# Approximate values from a learned model (not calculations)

With ML-r2SCAN, we obtain for zirconium-yttrium-silicon metallic glass (46 at.% Zr, 32 at.% Y and 22 at.% Si) (remark: a learned potential made the glass) an energy of formation ΔE_f of -0.3 eV per atom.
With ML-r2SCAN+rVV10, we obtain for Fe and Sc on each other's sites in FeScSe3 (space group P21/m) (charge: 0) an energy cost of swapping two nearby atoms of 1.1 eV.